Estimates, from a fitted model

# ML-estimated band gap [eV]; ML-estimated Debye temperature [K]; ML-estimated coefficient of linear thermal expansion [10⁻⁶ K⁻¹]; ML-estimated formation enthalpy [eV/atom]
CoRhS6Sr3 = 0.97, 274, 14.0, -1.51
Li0.5Zn0.2Ge1.8Ga0.5N3 (space group Cmc2_1) = 3.49, 592, 5.7, -0.47
Cd2Ge0.6Sn0.4Se4 = 1.70, 188, 9.1, -0.57
AuCe2CsSe4 = 1.52, 167, 15.4, -1.70
Li6MoN4 = 2.86, 602, 19.2, -0.75
Mg2O7Os2 = 0.16, 540, 5.7, -1.82
Ba0.9Cd0.1Os4S8 = 0.47, 277, 8.9, -0.67
Br6Cs2HSb = 2.58, 116, 36.0, -1.19
Zn0.66Hg0.34Se (space group Pna2_1) = 1.28, 213, 7.0, -0.62
GaAs0.91P0.09 = 1.49, 350, 6.2, -0.43
Cd4O9Ta2 (space group P-3c1) = 3.58, 338, 8.7, -2.21
Br8In2Li3O26Y = 4.82, 266, 32.9, -0.63
Li2SnI5.7F0.3 = 1.47, 128, 32.5, -0.91
BaAg1.98Cu0.02SnS4 = 1.80, 191, 14.0, -0.90
Nd2Zr2C3O10 = 4.43, 404, 9.4, -2.80
Li2S4SiZn = 3.96, 373, 10.7, -1.22